Output of a DFT surrogate (not simulated directly).

At the ML-r2SCAN level, Ag₈Ga₂In₂Sm (Pmmn) (remark: 4f levels left out) shows a predicted band gap of 0.00 eV.